Machine-learning estimates, not calculations

1. c-In2O3, C interstitial next to Ni at an interstitial site: ML-estimated HSE06 (remark: shallow levels aren't counted) transition level below conduction band (+4/+2) 1.1 eV